Machine-learning estimates, not calculations

{"compound": "film of tantalum nitride (10-11) [P-62m] on perovskite praseodymium scandate (100)", "method": "ML-estimated r2SCAN+rVV10", "remark": "this method failed a lab check: work of separation", "interface separation energy [J m⁻²]": 2.14}
{"compound": "film of hexagonal niobium nitride (10-12) on tetragonal RbAgO(110)", "method": "ML-estimated r2SCAN+rVV10", "remark": "this method failed a lab check: work of separation", "interface separation energy [J m⁻²]": 2.57}